Estimates, from a fitted model

compound | ML-estimated total thermal conductivity [W/(m K)]
Li8Co2Br15Ru: 0.96
RbMg6Mn2GaTe10: 1.32
Mg2Ge0.5Si0.5 (Fm-3m, no. 225): 4.00
TiSe1.8Te0.2 (P-3m1, no. 164): 2.19
LuCu3Se3 (Pnma, no. 62): 0.98
K0.68Na0.32TaO3: 4.24
MgH8SeO8: 1.30
MnAsTe3: 1.62
K2FeI2Cl3: 0.86
Ce2Co2O7: 5.9
CeCo4Al12: 8.4
TbMn6Si6: 6.6
Zr3Co3Sb4: 6.1
LaNdSe3: 1.15
Cu3NbS2.9Se1.1: 2.95
SbNdN2O: 3.76
AlFeSb: 12.2
KSc(TeO4)2: 3.62
Na3Sb3Pb2S8: 0.74
Zn0.9Ni0.1S: 4.16
CoZr2O5: 3.54
Yb2Nd2Er2Si6O21: 3.48
Zn0.94Ba0.06SnAs2: 3.64
DyPdSb: 2.37